* interface between Au(001) and TiAl-terminated antiperovskite-structured Ti₃AlC(111): ML-r2SCAN+rVV10 (remark: this method failed a lab check) work of separation 4.13 J/m²
* interface between Al₃Sc(111) and TiO2-terminated cubic perovskite-structured BaTiO₃(001): ML-r2SCAN+rVV10 (remark: this method failed a lab check) work of separation 1.74 J/m²
* Fe(110) on YF3(111) (β-YF3 structure): ML-r2SCAN+rVV10 (remark: this method failed a lab check) work of separation 0.83 J/m²
* interface between Ce(001) and ZrO₂(001) (baddeleyite type): ML-r2SCAN+rVV10 (remark: this method failed a lab check) work of separation 2.09 J/m²
* interface between Sn(100) and rock salt-structured ZrN(110): ML-r2SCAN+rVV10 (remark: this method failed a lab check) work of separation 2.12 J/m²
* interface between Hf(0001) and rock salt-structured ZrN(110): ML-r2SCAN+rVV10 (remark: this method failed a lab check) work of separation 4.06 J/m²
* Au(111) on CaTiO3(001) (orthorhombic perovskite structure): ML-r2SCAN+rVV10 (remark: this method failed a lab check) work of separation 0.72 J/m²
* V(110) on YPO4(100) (zircon structure): ML-r2SCAN+rVV10 (remark: this method failed a lab check) work of separation 1.26 J/m²
* interface between Pd(111) and B-terminated aluminium diboride-structured ScB₂(0001): ML-r2SCAN+rVV10 (remark: this method failed a lab check) work of separation 4.81 J/m²
* interface between Li(110) and S-terminated 211 MAX-structured Ti₂SC(0001): ML-r2SCAN+rVV10 (remark: this method failed a lab check) work of separation 2.43 J/m²
* interface between Ag(111) and calcite-structured MgCO₃(101̄4): ML-r2SCAN+rVV10 (remark: this method failed a lab check) work of separation 0.44 J/m²
* interface between Tl(0001) and GeO₂(100) (rutile type): ML-r2SCAN+rVV10 (remark: this method failed a lab check) work of separation 0.54 J/m²
* interface between Ti(0001) and B-type pentoxide-structured Ta₂O₅(100): ML-r2SCAN+rVV10 (remark: this method failed a lab check) work of separation 3.49 J/m²
* interface between Ru(0001) and N-terminated ε-Fe2N-structured Ta₂N(1̄21̄1): ML-r2SCAN+rVV10 (remark: this method failed a lab check) work of separation 4.18 J/m²
* interface between Be(0001) and rutile-structured IrO₂(110): ML-r2SCAN+rVV10 (remark: this method failed a lab check) work of separation 3.68 J/m²
* interface between K(110) and cuprite-structured Cu₂O(111): ML-r2SCAN+rVV10 (remark: this method failed a lab check) work of separation 1.16 J/m²